Rough figures, taken from calculations and perturbed at random.

The entry for a pair made of a silicon-on-germanium substitution and a phosphorus-on-germanium substitution in α-quartz germania (remark: P_Ge–Si_Ge(-1) has rearranged away from the named sites; the host may rearrange around P_Ge–Si_Ge(-1)) records the approximate HSE06 transition level above valence band (+1/-1) as about 5.0 eV.
For the vacancy formation energy of vacancy-mediated molybdenum diffusion on the copper sublattice in fcc copper (No. 225), approximate r2SCAN yields about 1.3 eV.
Question: For R-3m Ti5Al2C3(0001) on P42/mnm SnO2(110) (remark: this method failed a lab check: a barrier's change between two metals on one substrate), what is the hole barrier in approximate r2SCAN+rVV10 with HSE06 band edges? Answer: 3.29 eV.
Estimated electron barrier for a film of β-Ta2N(10-10) on orthorhombic Ca2Ga2O5(010) (remark: this method failed a lab check: a barrier's change between two metals on one substrate) (approximate r2SCAN+rVV10 with HSE06 band edges): about 0.68 eV.
The entry for a pair made of a zirconium-on-aluminum substitution and a titanium-on-aluminum substitution in α-aluminum oxide (No. 167) records the approximate PBE0 binding energy (positive if they attract) (Ti_Al(+1) + Zr_Al(+1) → Ti_Al–Zr_Al(+2)) as -0.5 eV.
Within the approximate r2SCAN approximation, the upper bound on the migration barrier (in all three dimensions) for vacancy-mediated chlorine diffusion on the sulfur sublattice in bulk 2H-molybdenum disulphide (No. 194, +1 charge state) (remark: In r2SCAN, at the highest saddle, a mostly empty level lies below the host's valence edge, so the defect may not quite hold this charge there) takes the value 4.62 eV.
Question: For the P_Si defect at film site 3 of Si/a-Y0.33Si0.67 interface sample 4 (coordination environment: 3 Y, 3 Si), what is the shift of the electron barrier in approximate r2SCAN (VASP, relaxed, k points: 4)? Answer: about 0.05 eV.
For Ge on Al's site next to Ti on Al's site in wurtzite AlN (P63mc), the metastable transition level above valence band (0/-1) at the approximate PBE0 level of theory is 4.96 eV.
Property: electron barrier; system: a ZrGa contact on BeTe(001) (remark: this method failed its lab check); approximate r2SCAN with HSE06 band edges value: 2.5 eV.
Note on Al0.4375Ga0.5625As/Al0.25Ga0.75As on a (001) GaAs substrate: electron barrier from the first layer into the second with approximate HSE06+SOC is about -0.19 eV.
According to approximate r2SCAN, the transition level above valence band (+1/0) for Ca on Ga's site next to Mg on Ga's site in wurtzite GaN (P63mc) (remark: the host may rearrange around Ca_Ga–Mg_Ga(+1)) equals -1.03 eV.
For reference, the approximate r2SCAN migration barrier (in all three dimensions) for vacancy-mediated palladium diffusion on the nickel sublattice in fluorite-type nickel disilicide (No. 225) (remark: In r2SCAN the search met a form with two or more host atoms on other elements' sites, 2.0 eV under the path's top) is 3.31 eV.
The approximate r2SCAN result for the segregation energy (from the interior of InP) of Te in place of As or P at the interface of In0.5Ga0.5As on InP(001) (1.43×10¹⁴ per cm²) is about 0.0 eV.
The approximate HSE06+SOC result for the segregation energy from the bulk of a-Ti0.50Si0.50/Si interface model 1 with In_Si in plane 3 (site 2, 4 Si in the first shell) is -0.59 eV.
